IrO6SiSr (space group P-31c, trigonal) was studied in ML-r²SCAN and HSE06, where its electronic permittivity equals 4.98.

Within ML-r²SCAN+U+rVV10 and HSE06, As2F12Fe (space group P-1, triclinic) is found to have an electronic permittivity of 2.08.

Ni2O8Pb3 (space group C2/m, monoclinic) was studied in ML-HSE06, on the structure from r²SCAN+U, where its electronic permittivity in HSE06 equals 5.02.

BaCoF6Mg (space group P-31c, trigonal) was studied in ML-DFT-HSE06, where its electronic permittivity equals 2.07.